Calculated results with some random noise added

Formula, Space group, System, Functional, Remark, Result
polar orthorhombic HfO2, -, Zr replacing a Hf atom paired with the Hf vacancy, approximate HSE06, Zr_Hf–v_Hf(-4) may not be converged; Zr_Hf–v_Hf can rearrange into a lower defect; v_Hf(-4) may not be converged; v_Hf can rearrange into a lower defect, energy gain upon Zr_Hf(0) + v_Hf(-4) → Zr_Hf–v_Hf(-4) -0.15 eV
zinc-blende InP, -, Se replacing a P atom paired with Sn substituting for In, approximate HSE06, -, complex binding energy for total charge +1 -0.49 eV
wurtzite GaN, -, nearest-neighbor pair of Si replacing a Ga atom and Be on the Ga site, approximate HSE06, -, neutral-state association energy 3.41 eV
α-quartz SiO2, -, substitutional Mg on the Si sublattice next to a Cu interstitial, approximate HSE06, the host may rearrange around Mg_Si–Cu_i(-3); Mg_Si–Cu_i(-3) may not be converged; Mg_Si–Cu_i can rearrange into a lower defect; the host may rearrange around Cu_i(-1), binding energy (positive if they attract) (Mg_Si(-2) + Cu_i(-1) → Mg_Si–Cu_i(-3)) -0.51 eV
monoclinic Ga2O3, -, single Mg atom replacing Ga next to the V_Ga defect, approximate HSE06, Mg_Ga–v_Ga(+2) can rearrange into a lower defect; the host may rearrange around Mg_Ga–v_Ga(+2); Mg_Ga–v_Ga(+1) can rearrange into a lower defect; the host may rearrange around Mg_Ga–v_Ga(+1); Mg_Ga–v_Ga can rearrange into a lower defect, location of ε(+2/+1) above the valence band edge -0.26 eV
bixbyite In2O3, Ia-3, C on O's site next to Zr on In's site, approximate HSE06, C_O–Zr_In(+7) may not be converged; C_O(+6) may not be converged, binding energy of the complex formed via C_O(+6) + Zr_In(+1) → C_O–Zr_In(+7) -1.86 eV
BAs, -, "interstitial N atom in charge state +1, zinc-blende", approximate r2SCAN, -, diffusion barrier (in all three dimensions) 1.39 eV
zinc-blende ZnSe, -, complex of a Li_Zn substitution and lithium at a zinc site, approximate HSE06, -, pair binding energy at total charge -2 -0.46 eV
4H-SiC, -, first-neighbour pair formed by P occupying one C site and the H_i defect, approximate HSE06, -, binding energy (positive if they attract) (P_C(+1) + H_i(-1) → P_C–H_i(0)) 0.89 eV
rhombohedral LaAlO3, -, vacant La site and one Hf atom in place of a host Al atom side by side, approximate HSE06, -, transition level above valence band (-1/-2) 0.38 eV
rutile SnO2, -, Ga on Sn's site, approximate HSE06, -, E(0/-1) − E_VBM 0.42 eV
diamond, -, Al on C's site next to Si on C's site, approximate HSE06, -, transition level above valence band (-1/-3) 4.97 eV
HfZrO4, Pc, "O vacancy beside substitutional Al on the Zr sublattice, an ordered alloy", approximate HSE06, -, binding energy associated with Al_Zr(-1) + v_O(0) → Al_Zr–v_O(-1) 0.2 eV
bulk 2H-WS2, -, vacancy on the S sublattice in the first coordination shell of Cl at a site normally held by S, approximate HSE06, -, complex binding energy with E_F at the valence band's top 0.19 eV
α-Al2O3, -, Ge substituting for Al and Ge substituting for Al side by side, approximate HSE06, -, binding energy (positive if they attract) (Ge_Al(+1) + Ge_Al(+1) → Ge_Al–Ge_Al(+2)) -0.78 eV
wurtzite ZnO, P63mc, Ga in place of one Zn atom next to a Li atom occupying a Zn site, approximate HSE06, Li_Zn probably holds its hole too weakly here, binding energy (positive if they attract) (Ga_Zn(+1) + Li_Zn(-1) → Ga_Zn–Li_Zn(0)) 0.75 eV